Please note that all values here are machine-learned estimates of the indicated method's results, not actual calculations or measurements. Some random noise has been added.

The ML-HSE06 result for the interstitial detachment energy (cost of moving the added interstitial far from the cluster, all species neutral) of an interstitial Al atom bound to the vacancy-centred SeV cluster in Si is 5.65 eV.
In the case of the nearest-neighbour pair of substitutional Ga on the Si site and Se substituting for Ge in SiGe, ordered as zinc blende (the real alloy is random), the neutral binding energy (referenced to the two isolated neutral defects, positive if pairing is favoured) from ML-HSE06 is 2.2 eV.
Density functional theory with ML-HSE06 puts the interstitial detachment energy (cost of moving the added interstitial far from the cluster, all species neutral) for a single Cu interstitial trapped by a monovacancy with four N substituted in its first shell in germanium at about 1.6 eV.
The total cluster binding energy that ML-HSE06 assigns to the vacancy-dopant cluster SGa2V in Ge (Fd-3m) (remark: all defects neutral) is 4.5 eV.
In the case of the complex formed when an extra Na atom between lattice sites joins the Si3V complex in Ge (Fd-3m) (remark: all defects neutral), the binding energy of the added interstitial from ML-HSE06 is 1.1 eV.
Estimated interstitial detachment energy (cost of moving the added interstitial far from the cluster, all species neutral) for germanium containing one H atom in an interstitial position attached to a dopant-vacancy complex of composition N4V (ML-HSE06): 2.17 eV.
Note on interstitial O attached to a dopant-vacancy complex of composition Mg2V in Si (Fd-3m) (remark: all defects neutral): interstitial trapping energy with ML-HSE06 is about 2.0 eV.
